# Approximate values from a learned model for materials that may not exist (not first-principles results)

| Compound | Symmetry | Functional | Result |
|---|---|---|---|
| BiCaO5P | P2_1/c | ML-r2SCAN shifted to the HSE06 gap | refractive index n_c at 589 nm 1.92 |
| Sr4VTe2PH2O6 | C222 | ML-DFT-r2SCAN | effective e_33 along the optimum direction 0.12 C/m² |